Predictions of a model fitted to DFT for materials that may not exist

| Formula | Space group | System | Method | Remark | Result |
|---|---|---|---|---|---|
| ZnSe0.0625Te0.9375/Zn0.625Mg0.375Se0.25Te0.75 on GaSb(110) | - | - | ML-HSE06 + SOC | - | estimated bandgap of Zn0.625Mg0.375Se0.25Te0.75 2.12 eV |
| BiSnSbO6 | P-31c | F on O's site, in the growth that favours it most | ML-r²SCAN with HSE06 band edges | further charges may be stable | defect formation energy ΔH_D,q (q = +1, E_F = E_V) -1.33 eV |